These calculated values have been blurred a little, so none is exact

HfO2, interstitial N in the -3 charge state, polar orthorhombic | approximate r2SCAN (remark: r2SCAN's barrier changed by -0.35 eV from the smaller supercell to the larger, so it may not be converged in the cell's size) | activation energy for migration (along [0 0 1]) 1.15 eV